Crystal & Space group & Theory & Elastic constant (C44) [GPa] \\
\hline
monoclinic V$_{5}$Mo$_{6}$Pt$_{6}$W$_{6}$ & C2/m, monoclinic & ML-r²SCAN & 129 \\
orthorhombic Lu$_{5}$Sc$_{5}$Ti$_{4}$Fe$_{4}$Au$_{3}$O$_{10}$ & Pmmn, orthorhombic & ML-r²SCAN & 66 \\
BaPdSn & Pnma & ML-r²SCAN & 25 \\
monoclinic BaRh$_{2}$P$_{9}$ & C2/c, monoclinic & ML-r²SCAN & 73 \\
monoclinic CaV$_{6}$Si$_{5}$Pd$_{4}$ & Cm, monoclinic & ML-r²SCAN & 83 \\
orthorhombic ScHf$_{2}$N & Immm, orthorhombic & ML-r²SCAN & 78 \\
orthorhombic Rb$_{2}$CuCl$_{3}$ & Pnma, orthorhombic & ML-r2SCAN+rVV10 & 11 \\
monoclinic PdDyCuTe$_{3}$ & P2$_{1}$/m, monoclinic & ML-r2SCAN+rVV10 & 19 \\
rhombohedral MoP$_{2}$Se$_{6}$ & R3, rhombohedral & ML-r2SCAN+rVV10 & 9 \\
tetragonal Ni$_{3}$CrSi$_{4}$ & P4/mmm, tetragonal & ML-r²SCAN & 103 \\
rhombohedral Ba$_{5}$Pt$_{2}$Ag & R-3m, rhombohedral & ML-r²SCAN & 8 \\
monoclinic V$_{3}$O$_{2}$Cl$_{4}$ & P2$_{1}$/c, monoclinic & ML-r2SCAN+U & 21 \\
monoclinic Eu$_{3}$Al$_{2}$P$_{4}$ & C2/c, monoclinic & ML-r²SCAN & 36 \\
trigonal La$_{3}$CoSe & P-31m, trigonal & ML-r²SCAN & 17 \\
tetragonal Sc$_{2}$MgIr$_{4}$Ga & P4/mmm, tetragonal & ML-r²SCAN & 99 \\
Ba3Ta4O & P21/c & ML-r2SCAN+rVV10 & 20 \\